According to ML-r²SCAN+rVV10, K6HgCl8 (Fm-3m) has an electron effective mass m* of 0.8 m_0.
According to ML-r²SCAN, the a-Al2O3–Sc3Ir interface (remark: a learned potential made the glass; this method failed a lab check) has a Φm,eff of 3.4 eV.
According to ML-r²SCAN+rVV10, CsNd2Ag3Se5 (Cmcm) has an incompressibility of 47 GPa.
At the ML-HSE06 level, interstitial nitrogen (N_i) in Hf2N2O (P-3m1) (remark: further charges may be stable) shows a charge-state transition level (0/−) referenced to the VBM of 0.9 eV.
At the ML-r²SCAN level, CaCuSeF (P4/nmm) (remark: without LO-TO splitting) shows a highest Γ-point phonon frequency of 329 cm⁻¹.
At the ML-HSE06 with spin-orbit coupling where it matters, averaged at 300 K, over all directions level, RbPbO2 (P-1) shows an average effective mass of holes with the HSE06 hybrid functional of 3.0 m_0.
At the ML-r²SCAN+rVV10 level, the (31-1) surface of BaAl4O7 (C2/c) shows an IP of 6.2 eV.
According to ML-r²SCAN, the a-Al2O3–Mn3Ca interface (remark: a learned potential made the glass) has a work of separation with slabs frozen at the interface geometry of 2.2 J/m^2.
At the ML-r²SCAN+rVV10 level, a Fm-3m CaF2 (110)/P4_2/m PdS (001) junction, lattice match 3 (remark: this method failed a lab check) shows a separation work of 0.5 J/m^2.
At the ML-r²SCAN level, MgTiAu2 (Pmmm) shows a ΔHf of -0.5 eV/atom.
According to an ML model of a dielectric-dependent hybrid + spin-orbit coupling, an YInO3/LaScO3 heterostructure grown on KTaO3(001) (remark: this method failed a lab check) has a conduction-band edge of LaScO3 above that of YInO3 of 1.3 eV.
At the ML-PBEsol + spin-orbit coupling level, Ba3LuSi6Ir7 (I-4m2) shows a room-temperature resistivity of 38 μΩ cm.
According to ML-r²SCAN+rVV10, C2H3CuN4In (P2_1/c) has an electron effective mass m* of 2.4 m_0.
At the ML-r²SCAN+rVV10 level, the (100) surface of AgCu2AsS4 (I-4) shows an IP of 5.4 eV.
At the ML-HSE06 level, Mo2Sb2F15 (P1) shows an estimated electronic band gap of 2.5 eV.
According to ML-r²SCAN, the a-HfO2–crystalline W3MoN4 interface, with 4.5 O/nm² at the interface (remark: a learned potential made the glass; this method failed a lab check) has a Φm,eff of 4.9 eV.
At the ML-r²SCAN level, Cs2K2TiO4 (P-1) shows a shear modulus of 12 GPa.
According to ML-r²SCAN+rVV10 with HSE06 band edges, R3m GeTe(11-20) on Pnma SnSe(100), fit 2 has a valence-band edge of GeTe above that of SnSe of 0.2 eV.
At the ML-r²SCAN level, Tb5NiS4 (C2/m) shows a shear modulus of 50 GPa.
According to ML-r²SCAN, Rb3Al2ReAu2O9 (P63/mmc) has a directionally averaged lattice thermal conductivity κl at 300 K for a monoisotopic composition (Peierls–Boltzmann equation, r2SCAN) of 2.4 W m-1 K-1.
At the ML-r²SCAN with HSE06 band edges level, a Ti3Ga contact to Si (110), with Al segregation (remark: this method failed a lab check) shows a Schottky barrier to the conduction band of 0.3 eV.
According to ML-r²SCAN+rVV10 with HSE06 band edges, a gallium dopant on a copper site (Ga_Cu) in BaCu2GeSe4 (P3_121) (growth conditions giving the lowest defect formation energy) (remark: further charges may be stable) has a midgap formation energy of 1.5 eV.
At the ML-r²SCAN level, CrGaH (Cmcm) shows an estimated electronic band gap of 0.0 eV.
At the ML-r²SCAN+rVV10 level, a P-3m1 Pr2O3 (0001)/P6_3mc AlN (10-10) junction (remark: this method failed a lab check) shows a separation work of 2.3 J/m^2.
According to ML-r²SCAN, a neutral boron monovacancy (V_B) in MnPd3B4 (Pm) (B-rich) has an energy of formation of -0.1 eV.
According to ML-optB88-vdW, Y2Cu (Pnma) has a ΔHf of -0.2 eV/atom.
At the ML-HSE06 level, K2O (Fm-3m) shows an optical permittivity ε_opt of 2.7.
At the ML-HSE06 level, the (112) surface of Sr12Lu23SbO48 (Cm) (from the bulk band edges) shows an IP of 4.4 eV.
At the ML-r²SCAN level, SrCaPd2Sb2 (P-3m1) shows an incompressibility of 61 GPa.
According to ML-r²SCAN with HSE06 band edges, NbSi2 on c-BN(001) (remark: this method failed a lab check) has a Schottky barrier to the conduction band of 3.0 eV.
According to ML-r²SCAN+rVV10, Al (111) on a zircon-structured ZrSiO4 (100) substrate (remark: this method failed a lab check) has an ideal work of separation (W_sep) of 0.8 J/m^2.
At the ML-r²SCAN level, a-Fe0.6Zr0.06B0.15P0.19 (remark: a learned potential made the glass; the modulus is about 15% above a fully relaxed glass's) shows an E of 160 GPa.